Estimates from a network trained on simulations for materials that may not exist (not first-principles results).

Ta2Si/BAs(110) metal-semiconductor junction; ML-r2SCAN with HSE06 band edges (remark: this method failed a lab check); electron Schottky barrier 1.4 eV
Ca(001) on LaInO3(100) (orthorhombic perovskite structure); ML-r2SCAN+rVV10 (remark: this method failed a lab check); interfacial work of separation 2.3 J m-2
amorphous Ga16Ge84; ML-r2SCAN+rVV10 (remark: a learned potential made the glass); formation energy per atom (E_form) 0.2 eV/atom
ScCuW [C2/m, #12]; ML-r2SCAN; ħω_p 3.6 eV
Zn3GaN3 [P21/m, #11], (100) surface; ML-r2SCAN; ionization energy 4.4 eV
melilite-type Ca2MgGe2O7, O vacancy defect (Vac_O); ML-r2SCAN with HSE06 band edges (remark: further charges may be stable); charge-state transition level (+/0) referenced to the VBM 2.1 eV
Ga0.5Y0.5O1.5 glass; ML-HSE06 (remark: a learned potential made the glass); predicted energy gap including band tails 4.6 eV
S73Te27 glass; an ML model of a learned potential; density ρ 3.3 g/cm³
Pb2Cu2ThO5 [C2/m, #12], (10-1) surface, from the bulk band edges; ML-HSE06; ionization energy 5.0 eV
SiTaOxNy glass (Si:Ta = 55:45, O:N = 76:24); ML-HSE06 (remark: a learned potential made the glass); predicted energy gap including band tails 3.5 eV
Ba2RhAg [Amm2, #38]; ML-r2SCAN; ħω_p 1.6 eV
Li2BaGeO4 [Pc], (010) surface; ML-r2SCAN; ionization energy 5.2 eV
cubic BP(110) contacted by orthorhombic Ni3B(010); ML-r2SCAN+rVV10 with HSE06 band edges (remark: this method failed a lab check); electron Schottky barrier 1.3 eV
β-AlGaO3/β-AlIn0.25Ga0.75O3 heterostructure on a (010) β-Al0.75Ga1.25O3 substrate; an ML model of a dielectric-dependent hybrid + spin-orbit coupling (remark: this method failed a lab check); VBO (β-AlGaO3 − β-AlIn0.25Ga0.75O3) 0.1 eV
ZrO2 with a ZnAl overlayer; ML-r2SCAN (remark: a learned potential made the glass; this method failed a lab check); effective metal work function 3.7 eV
Mn2Sn2O5 [P63/mmc, #194]; ML-r2SCAN+U; ΔH_f -1.7 eV/atom
orthorhombic PbO(100)/rhombohedral Ga2O3(0001); ML-r2SCAN+rVV10 (remark: this method failed a lab check); interfacial work of separation 0.7 J m-2
TlNbO3 [Pbcm]; ML-r2SCAN (remark: without LO-TO splitting); maximum zone-center phonon frequency (no LO-TO splitting) 899 1/cm
ZrSi31C32 [P-43m, #215], (210) surface; ML-r2SCAN; surface energy γ 3.4 J m-2
cubic NaBr(100) contacted by hexagonal Ru(0001), coincidence cell 2; ML-r2SCAN+rVV10 with HSE06 band edges (remark: this method failed a lab check); electron Schottky barrier 1.7 eV
In0.9375Al0.0625As/AlAs0.625Sb0.375 on In0.375Al0.625As(001); ML-HSE06 + spin-orbit coupling (remark: this method failed a lab check); VBO (In0.9375Al0.0625As − AlAs0.625Sb0.375) 0.2 eV
Cu2PbF4 [Pbam], (111) surface; ML-r2SCAN; surface energy γ 0.3 J m-2
AuGa2 on ZnO(10-10); ML-r2SCAN with HSE06 band edges (remark: this method failed a lab check); electron Schottky barrier -0.1 eV
Ca4Sb2O [I4/mmm], Cl on O's site, in the growth that favours it most; ML-r2SCAN+rVV10 with HSE06 band edges (remark: further charges may be stable); defect formation enthalpy with the Fermi energy at midgap 0.5 eV
La14Y2Nb15Ru3 [C2/m, #12]; ML-r2SCAN; predicted band gap 0.0 eV
In0.375Ga0.625As0.8125P0.1875/In0.1875Ga0.8125As0.4375P0.5625 heterostructure on a (001) GaAs substrate; ML-HSE06 + spin-orbit coupling (remark: this method failed a lab check); VBO (In0.375Ga0.625As0.8125P0.1875 − In0.1875Ga0.8125As0.4375P0.5625) 0.3 eV
NbV2C2 [P-6m2, #187]; ML-r2SCAN, quasi-harmonic to first order; r2SCAN-calculated average linear thermal expansivity at room temperature 5 ×10⁻⁶ K⁻¹
Rh(001) on Mo-ended Mo2B(001) (CuAl2 structure); ML-r2SCAN+rVV10 (remark: this method failed a lab check); interfacial work of separation 6.1 J m-2
SrCa4LaGa2 [Cmcm, #63]; ML-PBEsol; K_0 25 GPa
GaAs0.75P0.25/ZnSe heterostructure on a (001) InP substrate; ML-HSE06 + spin-orbit coupling (remark: this method failed a lab check); CBO (ZnSe − GaAs0.75P0.25) 0.2 eV
AlHfOxNy glass (Al:Hf = 61:39, O:N = 95:5); ML-r2SCAN+rVV10 (remark: a learned potential made the glass); density ρ 6.2 g/cm³
NiIr2O5 [Pnma, #62]; ML-r2SCAN+U; ΔH_f -0.9 eV/atom